Estimates, from a fitted model

For each compound: ML-estimated incompressibility [gigapascals]; ML-estimated formation enthalpy [eV atom⁻¹]; ML-estimated highest phonon frequency [cm⁻¹]; ML-estimated Debye θ [K]
Zn2O5Te = 135 -1.5 806 416
Cd4PtO6 (R-3c) = 152 -1.2 575 309
hexagonal NiAsAg (No. 189) = 115 -0.13 235 227
pyrochlore Hf2Er2O7 = 176 -3.9 794 457
ZnTa6Pr2Br2O24 = 120 -2.6 939 349
Pd5B6 = 206 -0.22 780 388
FeTaLaAsO8 = 111 -2.6 935 386
Co4Gd3Ge4 = 112 -0.64 294 330